A fitted model's guesses for known or invented materials:

compound	space group	theory	remark	result
orthorhombic N5ScSi3	#33	ML-HSE06	-	ion-clamped dielectric constant 4.6
(111) monoclinic Se2Si surface	#14	ML-r2SCAN+rVV10	-	surface energy σ 0.2 J m-2
crystalline Zr3WC4 on amorphous HfO2	-	ML-r2SCAN	a learned potential made the glass	unrelaxed W_ad 1.8 J m-2
tetragonal S2SiTeZr2	#115	ML-r2SCAN	-	shear modulus 48 GPa
(201) tetragonal AlGe2InPt10 surface	#123	ML-r2SCAN	-	work function 5.1 eV
Na3LiNiHf4O12	P1	ML-HSE06	-	predicted band gap 2.7 eV
Zn2GeS4	I-42m	ML-r2SCAN	-	formation energy -0.7 eV per atom
triclinic BrCl5Mo2O2	#2	ML-r2SCAN+U	without LO-TO splitting	highest phonon wavenumber at q = 0 (without LO–TO splitting) 897 1/cm
trigonal Hf5N37Sc18SnY12	#164	ML-PBEsol	-	electron-phonon resistivity at 300 K 34 μΩ cm
tetragonal Ge3IrPdRh9Si	#139	ML-r2SCAN	-	formation energy -0.4 eV per atom
amorphous Al2O3–crystalline V3Hf interface, interfacial oxygen 2 nm⁻²	-	ML-r2SCAN	a learned potential made the glass	unrelaxed W_ad 3.3 J m-2
C7H6O3Se	R3	ML-r2SCAN+rVV10	-	predicted band gap 3.4 eV